Estimates, from a fitted model

We take the ML-estimated modulus of rigidity of Mn7Ge to be 60 GPa. We take the ML-estimated modulus of rigidity of iron(III) sulfide (Fe2S3) to be 34 GPa.